Machine-learning estimates, not calculations

crystal; functional; remark; separation work [J/m²]
film of L10 NbIr(101) on wurtzite-derived Mg2PN3(100); surrogate r2SCAN+rVV10; this method failed a lab check: work of separation; 1.74